Mn₂(TeO₄)₃ (R-3)
functional: ML-r2SCAN+U shifted to the HSE06 gap
refractive index at a wavelength of 589 nm: 2.19

BiInBr₆ (C2)
functional: ML-r2SCAN+rVV10 shifted to the HSE06 gap
refractive index at a wavelength of 589 nm: 2.24

Ni₆F₆TlClO₂ (P2₁/c)
functional: ML-r2SCAN+rVV10 shifted to the HSE06 gap
refractive index at a wavelength of 589 nm: 1.95

Al₂Pd(PO₄)₂ (C2/m)
functional: ML-r2SCAN shifted to the HSE06 gap
refractive index at a wavelength of 589 nm: 1.74

Ba₄LaIn₂FeSe₁₀ (P-1)
functional: ML-r2SCAN+rVV10 shifted to the HSE06 gap
refractive index at a wavelength of 589 nm: 2.69

Sc2OS2 (Immm)
functional: ML-r2SCAN shifted to the HSE06 gap
refractive index at a wavelength of 589 nm: 2.66

MgZnTeSe (R3m)
functional: ML-r2SCAN+rVV10 shifted to the HSE06 gap
refractive index at a wavelength of 589 nm: 2.58

Ho4O4(AcO3)Cl (P21/c)
functional: ML-r2SCAN shifted to the HSE06 gap
refractive index at a wavelength of 589 nm: 1.95

Ba₂₁Cr₂Ni₃Se₂Br₃₈ (R-3)
functional: ML-r2SCAN+rVV10 shifted to the HSE06 gap
refractive index at a wavelength of 589 nm: 1.92

MnP₃H₈C₂S₂N₃ (P2₁/c)
functional: ML-r2SCAN+rVV10 shifted to the HSE06 gap
refractive index at a wavelength of 589 nm: 1.97

Cs₂MnPd₂S₆ (C2/m)
functional: ML-r2SCAN shifted to the HSE06 gap
refractive index at a wavelength of 589 nm: 3.35

CaMnTeO₆ (P-31c)
functional: ML-r2SCAN+U shifted to the HSE06 gap
refractive index at a wavelength of 589 nm: 2.07

LiNiTe₃O₈ (P3m1)
functional: ML-r2SCAN+U shifted to the HSE06 gap
refractive index at a wavelength of 589 nm: 2.17

V₂Co₃Ni₂SbO₁₅ (P-1)
functional: ML-r2SCAN+U shifted to the HSE06 gap
refractive index at a wavelength of 589 nm: 2.75

Fr₆Mn₃Cl₁₄ (P3)
functional: ML-r2SCAN+U+rVV10 shifted to the HSE06 gap
refractive index at a wavelength of 589 nm: 1.75

CaCoSb(AsO₄)₃ (R3c)
functional: ML-r2SCAN shifted to the HSE06 gap
refractive index at a wavelength of 589 nm: 1.78